Learned estimates of DFT results

compound	symmetry	functional	surface energy σ [J/m²]
Mg2Sc3Cu2O4(011) slab	P2, No. 3	ML-r²SCAN	1.18
CaMnC(001) slab	P4/nmm, No. 129	ML-r²SCAN	0.59
Sc2Ti3Rh4(10-14) slab	P-3m1, No. 164	ML-GGA-PBEsol	1.83
MgV2O6(101) slab	P21, No. 4	ML-r2SCAN+rVV10	0.72